Surrogate-model predictions

ML-estimated r²SCAN+rVV10 predicts that HoS (100)/HfH₂ (101) has a work of separation of 1.36 J/m^2.
ML-estimated r²SCAN+rVV10 predicts that CoGe (110)/Au (110) has a work of separation of 2.51 J/m^2.